Estimates, from a fitted model

Columns: ML-estimated point of fusion [K]; ML-estimated mean atomic volume [Å³]; ML-estimated formation enthalpy [eV/atom]; ML-estimated room-temperature thermal conductivity [W/(m K)]
manganese disilicide (MnSi2): 1498 12.21 -0.28 10
SrLiBI2O8: 997 13.93 -1.66 0.9
BaPtF4: 1083 17.27 -2.73 1.6
lithium persulfide (LiS): 924 16.98 -1.14 2.5
P-1 Rb2Se2O7: 658 17.88 -1.28 1.2
P-3 Rb2Zr(AsS3)2: 970 26.7 -1.04 0.9
LuBe3 intermetallic: 1725 12.55 -0.19 41
sodium aluminum sulfide NaAlS2: 1269 22.0 -1.47 3.2
aluminum selenide Al3Se28: 555 28.0 -0.24 0.9
nickel boride NiB6: 1737 7.46 -0.12 39
Fe2Ir intermetallic: 1849 13.11 -0.09 42
GaN0.9997C0.0003: 2453 11.46 -0.75 180
Mn5SiTc6Se24S4: 1041 22.0 -0.55 1.8
Mg2Lu intermetallic: 1151 25.0 -0.09 25
SI4: 387 39.7 0.08 0.8
dysprosium tantalum oxide Dy8Ta2O17: 2529 13.44 -3.75 1.3
NdAgSbPS6: 1065 22.6 -0.82 0.63
PO2: 613 13.53 -2.17 5.0
titanium bismuth sulfide Ti3Bi2S2: 1436 20.7 -1.01 2.0
lanthanum germanide La3Ge5: 1533 24.1 -0.81 6.6
InCo3 intermetallic: 1327 13.16 0.02 19
Pr26Fe8Sn9 intermetallic: 1175 28.5 -0.47 0.9
Fd-3m Al2FeS4: 1573 18.43 -1.14 2.5
Cu0.465Ga0.43Ge0.452Zr0.113S2: 1161 20.9 -0.72 1.6
Mg7Ag2I6N4: 1083 22.8 -0.84 1.7
gadolinium phosphide GdP2: 1728 20.4 -1.18 2.9
zirconium rhenium bromide Zr0.99Re0.01Br2.87: 876 31.1 -1.62 1.3
Tm26Cu8Ga9 intermetallic: 1177 23.6 -0.46 5.4
Pr3Sn5 intermetallic: 1443 27.6 -0.79 7.3
Na2CaAl10Cr2Ga4: 1069 18.04 -0.21 5.6
As7W3: 1725 17.04 -0.14 9
TlYb3: 1129 32.9 -0.34 2.2